Learned estimates of DFT results for real and hypothetical materials (not simulated directly)

When Ra2Pt3SbO12 (R-3m) is calculated with ML-DFT (r2SCAN), the rms Fermi velocity is 1.64 ×10⁵ m/s. We ran ML-DFT (r2SCAN) on Y3Au4Al4 (Immm) and found that its rms Fermi velocity is 5.16 ×10⁵ m/s. When Zr12Ti15Nb7Pd3 (C2/m) is calculated with ML-DFT (r2SCAN), the rms Fermi velocity is 1.88 ×10⁵ m/s. When Ti6Rh2Ga (C2/m) is calculated with ML-DFT (r2SCAN), the rms Fermi velocity is 2.61 ×10⁵ m/s. When Y3Zn4Ag2 (C2/m) is calculated with ML-DFT (r2SCAN), the rms Fermi velocity is 4.97 ×10⁵ m/s. When Ni5Be4Zn (P-6m2) is calculated with ML-DFT (r2SCAN), the rms Fermi velocity is 5.53 ×10⁵ m/s. We ran ML-DFT (r2SCAN) on PdAl2Zn3In3 (P1) and found that its rms Fermi velocity is 9.7 ×10⁵ m/s. When ZrRhPdGe (I-4m2) is calculated with ML-DFT (r2SCAN), the rms Fermi velocity is 3.89 ×10⁵ m/s. When CrCo9Au2 (P4/mmm) is calculated with ML-DFT (r2SCAN), the rms Fermi velocity is 3.73 ×10⁵ m/s. When Sc4Pt2ZnSb (P4mm) is calculated with ML-DFT (r2SCAN), the rms Fermi velocity is 4.32 ×10⁵ m/s. When Mg5Pd4Sn (P4/mmm) is calculated with ML-DFT (r2SCAN), the rms Fermi velocity is 9.1 ×10⁵ m/s. We ran ML-DFT (r2SCAN) on Ba3CN3 (P63/m) and found that its rms Fermi velocity is 3.16 ×10⁵ m/s. We ran ML-DFT (r2SCAN) on Cr2Pt8Zn (C2/m) and found that its rms Fermi velocity is 1.90 ×10⁵ m/s. When In2Ni6Ag3 (Cmmm) is calculated with ML-DFT (r2SCAN), the rms Fermi velocity is 3.90 ×10⁵ m/s. We ran ML-DFT (r2SCAN) on Hf2Si (dihafnium silicide) (P4/nmm) and found that its rms Fermi velocity is 4.47 ×10⁵ m/s. When TiSn3Sb5 (Pmmm) is calculated with ML-r2SCAN+rVV10, the rms Fermi velocity is 6.29 ×10⁵ m/s. When CaYZr2Zn2Ga2Fe4 (C2/m) is calculated with ML-DFT (r2SCAN), the rms Fermi velocity is 2.55 ×10⁵ m/s. When Ni2IrPd8 (Cmmm) is calculated with ML-DFT (r2SCAN), the rms Fermi velocity is 3.28 ×10⁵ m/s. We ran ML-DFT (r2SCAN) on Pd10NiGe5 (Fmm2) and found that its rms Fermi velocity is 4.23 ×10⁵ m/s. When Ba2Mg (Pnma) is calculated with ML-DFT (r2SCAN), the rms Fermi velocity is 2.18 ×10⁵ m/s. We ran ML-DFT (r2SCAN) on Zn3Nb4Sn (P4/mmm) and found that its rms Fermi velocity is 4.75 ×10⁵ m/s. When Y2PtSc4Ge2 (I4/mmm) is calculated with ML-DFT (r2SCAN), the rms Fermi velocity is 2.53 ×10⁵ m/s. When Tb4Zr2Ir2Rh (P63/mmc) is calculated with ML-DFT (r2SCAN), the rms Fermi velocity is 2.42 ×10⁵ m/s. When HfSi4Nb2 (R-3m) is calculated with ML-DFT (r2SCAN), the rms Fermi velocity is 5.45 ×10⁵ m/s.